- H4 N7 O1 Re3 W1 (Amm2, no. 38): ML-r²SCAN+rVV10 bulk elastic modulus 140 GPa